| crystal | functional | remark | electron barrier [eV] |
|---|---|---|---|
| ScGa/AlGaSb2 (110) Schottky contact | ML-r2SCAN with HSE06 band edges | this method failed a lab check | 0.3 |
| MoN on 6H-SiC(0001) | ML-r2SCAN with HSE06 band edges | this method failed a lab check | 1.1 |
| ditantalum boride/cadmium telluride (001) Schottky contact | ML-r2SCAN with HSE06 band edges | this method failed a lab check | 0.4 |
| TiRe/AlGaN2 (000-1) Schottky contact | ML-r2SCAN with HSE06 band edges | this method failed a lab check | 1.7 |
| Sc5Sn3/Ga2AsP (110) Schottky contact | ML-r2SCAN with HSE06 band edges | this method failed a lab check | 0.9 |
| MoAl5 on InP(001) | ML-r2SCAN with HSE06 band edges | this method failed a lab check | 0.2 |
| NiGa/AlGaSb2 (001) Schottky contact | ML-r2SCAN with HSE06 band edges | this method failed a lab check | 0.5 |
| gadolinium diboride/gallium antimonide (001) Schottky contact | ML-r2SCAN with HSE06 band edges | this method failed a lab check; 4f levels left out | 0.2 |